Estimates for ideal, clean interfaces

1. LaB₆(111) (calcium hexaboride type)/Cu(001) interface: ML-estimated r²SCAN+rVV10 (remark: this method has passed no lab check, and failed one on pairs that react) reversible work per unit area to separate the interface into two free surfaces 2.1 J/m^2
2. film of orthorhombic YGe₃(001) on trigonal AgScSe₂(0001): ML-estimated r²SCAN+rVV10 (remark: this method failed a lab check: work of separation) work per unit area to separate the interface into two free surfaces 1.4 J/m^2
3. film of cubic TiRe(110) on rhombohedral B₆O(011̄2): ML-estimated r²SCAN+rVV10 (remark: this method failed a lab check: work of separation) work per unit area to separate the interface into two free surfaces 4.5 J/m^2
4. film of cubic Fe₃Si(110) on cubic CoO(100): ML-estimated r²SCAN+rVV10 (remark: this method failed a lab check: work of separation) work per unit area to separate the interface into two free surfaces 1.1 J/m^2
5. film of tetragonal Hf₃Ge(110) on orthorhombic RuAs₂(010): ML-estimated r²SCAN+rVV10 (remark: this method failed a lab check: work of separation) work per unit area to separate the interface into two free surfaces 3.7 J/m^2
6. film of tetragonal TiAl(110) on cubic LaRu₂(100): ML-estimated r²SCAN+rVV10 work per unit area to separate the interface into two free surfaces 3.6 J/m^2
7. film of cubic Nb(110) on cubic ZrRh₃(100): ML-estimated r²SCAN+rVV10 work per unit area to separate the interface into two free surfaces 5.7 J/m^2
8. film of cubic LaZn(111) on trigonal Ti₆O(101̄0): ML-estimated r²SCAN+rVV10 work per unit area to separate the interface into two free surfaces 3.1 J/m^2
9. film of cubic LiZn(100) on monoclinic Ir₄Si₅(001): ML-estimated r²SCAN+rVV10 work per unit area to separate the interface into two free surfaces 2.5 J/m^2
10. film of orthorhombic Cu₃Al(021) on cubic ThSe(100): ML-estimated r²SCAN+rVV10 work per unit area to separate the interface into two free surfaces 2 J/m^2
11. film of orthorhombic PtSi(011) on cubic PrB₆(111): ML-estimated r²SCAN+rVV10 work per unit area to separate the interface into two free surfaces 1.9 J/m^2
12. film of orthorhombic Sc₂Te₃(001) on orthorhombic Bi₂Al₄O₉(100): ML-estimated r²SCAN+rVV10 work per unit area to separate the interface into two free surfaces 0.6 J/m^2
13. film of cubic PdCu₃(110) on cubic ScB₁₂(110): ML-estimated r²SCAN+rVV10 work per unit area to separate the interface into two free surfaces 3.8 J/m^2
14. film of monoclinic NbSe₃(001) on cubic ScS(100): ML-estimated r²SCAN+rVV10 work per unit area to separate the interface into two free surfaces 1.1 J/m^2
15. P4/mmm TiAl(101) on F-43m AlP(110): ML-estimated r²SCAN+rVV10 (remark: this method failed a lab check: work of separation) work per unit area to separate the interface into two free surfaces 2 J/m^2
16. P41212 MgAs4(101) on P-4m2 Si3Ge(110) [diamond structure (100)]: ML-estimated r²SCAN+rVV10 work per unit area to separate the interface into two free surfaces 1.4 J/m^2
17. film of cubic ScPt₃(100) on cubic InSb(100): ML-estimated r²SCAN+rVV10 (remark: this method failed a lab check: work of separation) work per unit area to separate the interface into two free surfaces 2.8 J/m^2
18. P63/mmc Ti3Al(0001) on P63/mmc NiSb(10-10): ML-estimated r²SCAN+rVV10 work per unit area to separate the interface into two free surfaces 2.5 J/m^2
19. film of cubic NaBr(110) on cubic KTaO₃(100): ML-estimated r²SCAN+rVV10 work per unit area to separate the interface into two free surfaces 0.4 J/m^2
20. film of cubic Ag(111) on rhombohedral KBiS₂(112̄0): ML-estimated r²SCAN+rVV10 (remark: this method failed a lab check: work of separation) work per unit area to separate the interface into two free surfaces 0.7 J/m^2
21. film of hexagonal MgB₂(101̄0) on orthorhombic CaTi₂O₄(010): ML-estimated r²SCAN+rVV10 work per unit area to separate the interface into two free surfaces 3.5 J/m^2
22. C2/m TiO(20-1) on I4/mmm SrGa4(112): ML-estimated r²SCAN+rVV10 work per unit area to separate the interface into two free surfaces 1.5 J/m^2
23. film of tetragonal Ir₃Si(001) on cubic RhSi(100): ML-estimated r²SCAN+rVV10 work per unit area to separate the interface into two free surfaces 4.2 J/m^2
24. film of cubic PdCu₃(100) on hexagonal Zr₅Si₃(101̄0): ML-estimated r²SCAN+rVV10 work per unit area to separate the interface into two free surfaces 3.9 J/m^2
25. C2/m Ni3Sn4(001) on Pm-3m TbMg(100): ML-estimated r²SCAN+rVV10 work per unit area to separate the interface into two free surfaces 2.8 J/m^2
26. film of cubic Co₂FeAl(110) on cubic YB₆(110): ML-estimated r²SCAN+rVV10 work per unit area to separate the interface into two free surfaces 3.5 J/m^2
27. film of cubic Rh(111) on orthorhombic Ca₂Ga₂O₅(010): ML-estimated r²SCAN+rVV10 (remark: this method failed a lab check: work of separation) work per unit area to separate the interface into two free surfaces 1.8 J/m^2
28. film of cubic Ca(100) on tetragonal ZnIn₂Se₄(100): ML-estimated r²SCAN+rVV10 (remark: this method failed a lab check: work of separation) work per unit area to separate the interface into two free surfaces 2.6 J/m^2
29. film of hexagonal Ta₂AlC(0001) on hexagonal WC(101̄1): ML-estimated r²SCAN+rVV10 work per unit area to separate the interface into two free surfaces 5.7 J/m^2
30. film of cubic LiAlGe(110) on cubic MgSc₂S₄(110): ML-estimated r²SCAN+rVV10 work per unit area to separate the interface into two free surfaces 0.9 J/m^2
31. P-3m1 Zr5Te6(11-20) on P42/mnm MoO2(001): ML-estimated r²SCAN+rVV10 work per unit area to separate the interface into two free surfaces 2.3 J/m^2
32. film of orthorhombic V₂C(010) on TiO₂(100) (P4₂/mnm): ML-estimated r²SCAN+rVV10 (remark: this method failed a lab check: work of separation) work per unit area to separate the interface into two free surfaces 2.7 J/m^2